These calculated values have been blurred a little, so none is exact

monoclinic HfO₂, Kᵢ diffusion, q = +1 by approximate DFT (r2SCAN) -> migration barrier along [0 1 0] 2.25 eV